Task: estimate the ML-r²SCAN result for ScAgSn [P3m1, #156].
Answer: plasma frequency 1.94 eV

Task: estimate the ML-r²SCAN result for MgNiIrIn [F-43m].
Answer: bulk modulus 151 GPa